Surrogate-model predictions for materials that may not exist:

Calculations on amorphous Al2O3 with a Mn3W overlayer with ML-DFT (r2SCAN) (remark: a learned potential made the glass; this method failed a lab check) yield a WF_eff of 4.14 eV.
With ML-DFT (r2SCAN), we obtain for amorphous ZrO2 with a Pb3Be overlayer (remark: a learned potential made the glass; this method failed a lab check) a WF_eff of 3.90 eV.
With ML-DFT (r2SCAN), we obtain for largely disordered PtTi on amorphous Al2O3 (remark: a learned potential made the glass; this method failed a lab check) a WF_eff of 4.03 eV.
With ML-DFT (r2SCAN), we obtain for amorphous HfO2 with an YCd overlayer (remark: a learned potential made the glass; this method failed a lab check) a WF_eff of 3.33 eV.